# Approximate values from a learned model (not calculations)

ML-r2SCAN+rVV10 with HSE06 band edges run on orthorhombic ZnCl2(110) deposited on orthorhombic Na2PtO2(011) finished: hole barrier from ZnCl2 into Na2PtO2 = -3.6 eV
ML-r2SCAN+rVV10 run on Bi2SeS2 in R-3m finished: effective mass of electrons = 0.22 m0
ML-HSE06 + SOC run on interface of Ga0.8125In0.1875As with Ge, strained to GaAs (001) (remark: this method failed a lab check) finished: hole barrier from In0.1875Ga0.8125As into Ge = -0.5 eV
ML-r2SCAN+rVV10 run on ZnCdS2 in P-4m2 (remark: without LO-TO splitting) finished: highest Γ-point phonon frequency = 307 cm⁻¹